A fitted model's guesses for real and hypothetical materials

ML-r²SCAN with HSE06 band edges predicts that Ga on Ta's site in AlTaO4 [I41md] (in the growth that favours it most) (remark: further charges may be stable) has a midgap formation energy of 0.85 eV.
ML-r²SCAN with HSE06 band edges gives a F atom occupying an O lattice site (F_O) in Sr2ScO3Cl [P4/nmm] (in the growth environment that most promotes this defect) (remark: further charges may be stable) a midgap formation energy of -1.13 eV.
an ML model of the study of a defect (r²SCAN, against HSE06's band edges) predicts that a Mg atom occupying a Na lattice site (Mg_Na) in Na2ZnGeTeS3 [P-1] (remark: further charges may be stable) has an energy of formation of the defect with the Fermi energy at the gap centre, in the growth limit that favours it of 0.93 eV.
ML-r²SCAN with HSE06 band edges gives a Te atom occupying a N lattice site (Te_N) in Y5ScN6 [C2/m] (in the growth environment that most promotes this defect) (remark: further charges may be stable) a midgap formation energy of 2.07 eV.